Neural-network predictions (not simulated directly).

1. amorphous Ge26Se44Te30: ML-r²SCAN (remark: a learned potential made the glass) static dielectric constant 12.7